Neural-network predictions:

When InCu3 [P63/mmc, No. 194] is calculated with ML-r2SCAN, the elastic constant (C13) is 88 GPa.
We ran ML-r2SCAN on amorphous Fe79Si11La7B3 (remark: a learned potential made the glass) and found that its mean coordination is 12.1.